Surrogate-model predictions for possibly hypothetical materials (not calculations)

NiAs-type cobalt arsenide(10-10) was studied in ML-r²SCAN, where its specific surface energy equals 1.3 J/m².
HgSiO3(10-10) in R3m was studied in ML-r²SCAN, where its specific surface energy equals 0.5 J/m².
Within ML-r²SCAN, Y4Hg3F18(100) in I-43m is found to have a specific surface energy of 0.6 J/m².
Within ML-r²SCAN, the (110) surface of Ag5In2Sn in I4/mmm is found to have a specific surface energy of 0.6 J/m².
The (110) surface of ZnInGaSnN4 in Pc was studied in ML-r²SCAN, where its specific surface energy equals 1.6 J/m².
Within ML-r²SCAN, Co8Ir(114) in I4/mmm is found to have a specific surface energy of 2.4 J/m².
The (120) surface of Cu2HgSiS4 in Pmn21 was studied in ML-r²SCAN, where its specific surface energy equals 0.3 J/m².
NbIr(101) in Pmma was studied in ML-r²SCAN, where its specific surface energy equals 2.6 J/m².